Yb3B6Os8 features an ML-estimated Debye temperature of 308 K.